Estimates for ideal, clean interfaces

[estimated r2SCAN+rVV10] Li (110)/α-MoB-type WB (110) interface (remark: this method has passed no lab check, and failed one on pairs that react): work of separation = 2.47 J/m²
[estimated r2SCAN+rVV10] Pnnm PtGe2(101) on Pm-3m Sc3InN(110): work of separation = 2.58 J/m²
[estimated r2SCAN+rVV10] P63/mmc La(0001) on Pm-3m RuAl(111): work of separation = 4.36 J/m²
[estimated r2SCAN+rVV10] orthorhombic SrSnO₃ (010)/cubic NaCl (100): work of separation = 1.09 J/m²
[estimated r2SCAN+rVV10] ε-Ni₃N (101̄1)/hexagonal NbSe₂ (0001): work of separation = 2.25 J/m²
[estimated r2SCAN+rVV10] I-42m Ag2ZnSnS4(103) on R-3m Sr3P2O8(01-15): work of separation = 0.91 J/m²
[estimated r2SCAN+rVV10] cubic AlSb (100)/cubic CdS (100): work of separation = 2.26 J/m²
[estimated r2SCAN+rVV10] tetragonal V₃B₂ (110)/face-centered cubic Au (100): work of separation = 4.36 J/m²